{"formula": "CaMnPdSi2", "sg": "#119", "xc": "ML-r2SCAN", "predicted band gap [eV]": 0.0}
{"formula": "NpSn3", "sg": "Pm-3m", "xc": "ML-r2SCAN", "predicted band gap [eV]": 0.0}